Machine-learning estimates, not calculations

With estimated r²SCAN+rVV10, we obtain for Pnma ThSe2(101) on P-6c2 BaTiSi3O9(0001) an interfacial work of separation of 1.15 J m-2.
With estimated r²SCAN+rVV10, we obtain for tetragonal CuAu (001) deposited on rhombohedral Zr3O (0001) an interfacial work of separation of 4.02 J m-2.
Calculations on cementite-type Cr3C (001) deposited on body-centered tetragonal In (001) with estimated r²SCAN+rVV10 yield an interfacial work of separation of 2.99 J m-2.
Calculations on rhombohedral GeTe (11-20) deposited on orthorhombic Sr2SnS4 (010) with estimated r²SCAN+rVV10 yield an interfacial work of separation of 0.46 J m-2.
Calculations on P4/nmm LaCuOS(001) on P42/nmc HfO2(100) with estimated r²SCAN+rVV10 yield an interfacial work of separation of 1.1 J m-2.
With estimated r²SCAN+rVV10, we obtain for fcc Pt (100) deposited on orthorhombic Sc2Se3 (001) (remark: this method failed a lab check: work of separation) an interfacial work of separation of 1.82 J m-2.
Calculations on α-MoB (001) deposited on tetragonal ZrSiS (001) with estimated r²SCAN+rVV10 yield an interfacial work of separation of 1.04 J m-2.
Calculations on hexagonal Hf (10-10) deposited on rock-salt LaBi (100) with estimated r²SCAN+rVV10 yield an interfacial work of separation of 1.97 J m-2.